Within ML-r2SCAN meta-GGA, Rh$_5$CuSc$_4$ (P4/mmm) is found to have an interband ε2 (5 eV) of 13.4.

Within ML-r2SCAN meta-GGA, YRuGaSb$_3$ (Cmce) is found to have an interband ε2 (5 eV) of 10.6.

Within ML-r2SCAN meta-GGA, BaLaMg$_2$Te$_4$Pd$_2$ (I-4m2) is found to have an interband ε2 (5 eV) of 8.28.

Y$_4$ZrGa$_5$ (P4/mmm) was studied in ML-r2SCAN meta-GGA, where its interband ε2 (5 eV) equals 6.05.

Within ML-r2SCAN meta-GGA, BaAuAs3 (I-4m2) is found to have an interband ε2 (5 eV) of 7.75.

Within ML-r2SCAN meta-GGA, Zn$_3$AsNi$_{12}$ (P4/mmm) is found to have an interband ε2 (5 eV) of 7.05.

ScBe6Nb6Ni7Au6 (Pm) was studied in ML-r2SCAN meta-GGA, where its interband ε2 (5 eV) equals 8.8.

Ta6CoAl2 (P-62m) was studied in ML-r2SCAN meta-GGA, where its interband ε2 (5 eV) equals 11.7.

Within ML-r2SCAN meta-GGA, Hf5Mo4Pd (P4/mmm) is found to have an interband ε2 (5 eV) of 12.8.

Within ML-r2SCAN meta-GGA, Y$_3$Zr$_3$Si$_4$Sb$_6$Pt$_{18}$ (R-3m) is found to have an interband ε2 (5 eV) of 9.1.

Within ML-r2SCAN meta-GGA, MgZn10Ga2 (Fmmm) is found to have an interband ε2 (5 eV) of 1.95.

Cu$_2$Pt$_{15}$Ge$_2$ (R-3m) was studied in ML-r2SCAN meta-GGA, where its interband ε2 (5 eV) equals 6.34.

Within ML-r2SCAN meta-GGA, Sr$_2$NaHfO$_6$ (P4/mmm) is found to have an interband ε2 (5 eV) of 0.623.

Within ML-r2SCAN meta-GGA, W$_6$CoSi (Pm-3) is found to have an interband ε2 (5 eV) of 15.9.

Within ML-r2SCAN meta-GGA, La$_6$ZrGaSn$_2$Ru$_6$ (P4/mmm) is found to have an interband ε2 (5 eV) of 9.1.

Within ML-r2SCAN meta-GGA, Ta5Mo4V (P4/mmm) is found to have an interband ε2 (5 eV) of 18.4.